A fitted model's guesses for possibly hypothetical materials

a-BaO–TiO2 (78 mol% BaO, 22 mol% TiO2); ML-r2SCAN+rVV10 (remark: a learned potential made the glass); density: 5.20 g/cm^3
(110) double perovskite Ba2EuNbO6 surface (space group Fm-3m, No. 225); ML-r2SCAN; surface energy γ: 1.11 J m-2
InGaAs (93.75% In)/In0.375Al0.625As0.1875Sb0.8125 heterojunction, strained to AlSb (001); ML-HSE06 with spin–orbit coupling (remark: this method failed a lab check); CBM of the second layer relative to the first layer: 1.27 eV
Sc2In2Se3S2 (space group C2/c), Se migration by the vacancy mechanism, charge: -2, path: the easiest; ML-HSE06 on a learned potential's paths; migration energy ΔEm: 1.19 eV
Be1 Hg1 Te2 (space group Pna21, No. 33); ML-HSE06; predicted band gap: 1.88 eV
(11-22) Cs1 F6 Rh1 Tl1 surface (space group P312, No. 149), from the bulk band edges; ML-HSE06; ionization potential: 6.83 eV
PdTeBr2 (2L); ML-r2SCAN+rVV10 (remark: this method failed a lab check); energy per unit area required to separate the layers: 0.294 J m-2
Ga1 Sc1 Zn2 (space group P4/mmm, No. 123); ML-r2SCAN; G: 54 GPa
silver sulfide (Ag2S) (space group P4/nmm, No. 129), sulfur monovacancy; ML-r2SCAN+rVV10 with HSE06 band edges (remark: further charges may be stable); acceptor ionization energy (0/1-): 1.33 eV
(010) Ca1 In2 Ni1 surface (space group Cmcm, No. 63); ML-r2SCAN+rVV10; surface energy γ: 0.93 J m-2
Ga5 In7 (space group Pmm2, No. 25); ML-r2SCAN; G: 7.0 GPa
Ca3 Cl2 O4 Sr2 (space group I4/mmm, No. 139); ML-r2SCAN+U; predicted band gap: 3.95 eV